Q: What does ML-HSE06 give for CaPbSSe in No. 156?
A: The electronic dielectric constant is 7.51.

Task: estimate the ML-r2SCAN result for amorphous S12Se88 (remark: a learned potential made the glass).
Answer: zero-frequency dielectric constant 7.7